Ge2ON2 (110) [Cmc21]/Mo3Al2C (100) [P4132] junction by ML-r²SCAN+rVV10 (remark: this method failed a lab check) -> W_sep 3.12 J/m^2